Estimated by a model fitted to DFT

compound, symmetry, case, functional, remark, result
GeO2, P42/mnm, "In migration by the interstitial mechanism, rutile, charge +3", surrogate HSE06, -, energy barrier for diffusion (excluding formation) 0.58 eV
monoclinic HfO2, P21/c, Hf vacancy with a single La atom replacing Hf as its nearest neighbour, estimated HSE06, shallow levels aren't counted, energy of the 0/-1 transition above the valence band top 1.12 eV
wurtzite GaN, P63mc, As on Ga's site next to Cl on N's site, ML-estimated HSE06, shallow levels aren't counted, +4/+2 ionization level above the VBM 1.06 eV
MgO, Fm-3m, "interstitial Ga atom in charge state -1, rock-salt", ML-r2SCAN, -, migration barrier 0.79 eV
theta-Al2O3, C2/m, Mn_Al-N_O pair, ML-estimated HSE06, shallow levels aren't counted, transition level above valence band (+1/0) 2 eV
w-AlN, -, first-neighbour pair formed by Ca at a site normally held by Al and one Be atom in an interstitial position, ML-predicted HSE06, -, complex binding energy with E_F at mid-gap 1.87 eV
LiTaO3, R3c, "interstitial Si atom in the +4 charge state, rhombohedral", ML-r2SCAN, -, migration barrier 2.43 eV
h-BN, P63/mmc, substitutional Ta on the B sublattice beside Na substituting for B, surrogate HSE06, -, charge-neutral pair binding energy 5 eV
HfZrO4, Pc, "nearest-neighbour configuration of an empty Zr lattice site and the F_i defect, an ordered alloy", ML-estimated HSE06, -, binding energy of the neutral pair 1.88 eV
monoclinic Ga2O3, -, Sr on the Ga sublattice with substitutional Be on the Ga site as its nearest neighbour, ML-predicted HSE06, -, pair binding energy at total charge -2 -0.03 eV
bixbyite In2O3, Ia-3, V_O vacancy beside a tungsten atom occupying an indium site, ML-predicted HSE06, shallow levels aren't counted, transition level for +3/+2 relative to the VBM 2.29 eV
beta-Si3N4, -, substitutional Ga on the N site paired with a single B atom replacing Si at nearest-neighbour distance, ML-estimated HSE06, -, binding energy of the complex formed via B_Si(-1) + Ga_N(+2) → B_Si–Ga_N(+1) 3.27 eV
BeO, P63mc, "Au_int [+1], wurtzite", surrogate r2SCAN, -, diffusion barrier 0.77 eV
3C-SiC, -, Cl_Si-Sc_C pair, ML-predicted HSE06, shallow levels aren't counted, ε(0/-1) − E_V 2.2 eV
cubic Sc2O3, Ia-3, Br on O's site next to Mg on Sc's site, ML-estimated HSE06, -, binding energy (positive if they attract) (Br_O(-1) + Mg_Sc(-1) → Br_O–Mg_Sc(-2)) 0.32 eV
rhombohedral AlLaO3, "R-3c, No. 167", complex of interstitial H and interstitial vanadium, estimated HSE06, -, "pairing energy ((H(i)-vanadium(i))[5+] from H(i)[+] + vanadium(i)[4+], positive = bound) -0.34 eV"
SnO, P4/nmm, "diffusing Fe interstitials in the +1 charge state, tetragonal", estimated HSE06, -, activation energy for migration 0.51 eV
ZrO2, P42/nmc, "O-site N with an adjacent O vacancy, q = +1, tetragonal", ML-r2SCAN, -, migration energy 1.76 eV
fluorite CaF2, -, substitutional Sc on the Ca sublattice paired with a Se atom occupying a F site, surrogate HSE06, -, energy gain upon Sc_Ca(+1) + Se_F(+1) → Sc_Ca–Se_F(+2) 0.04 eV
ZnSe, -, "+1 state of Sb on the Zn site paired with a Zn vacancy, zinc-blende", estimated r2SCAN, -, migration enthalpy 1.86 eV
zinc-blende GaAs, -, "complex of a Mg_Ga substitution and an extra, interstitial N atom", ML-HSE06, -, binding energy (positive if they attract) (Fermi level at mid-gap) 0.4 eV
tetragonal SrTiO3, I4/mcm, Y_Ti-Cr_i pair, ML-HSE06, shallow levels aren't counted, CBM-referenced depth of ε(+1/0) 1.27 eV
α-quartz SiO2, -, Te in place of one O atom paired with a F interstitial, estimated HSE06, -, fixed-charge binding energy (q = -1) 0.92 eV
A-La2O3, -, Cu_La-Na_La complex, ML-HSE06, -, reaction energy gain for Cu_La(0) + Na_La(-2) → Cu_La–Na_La(-2) 0.46 eV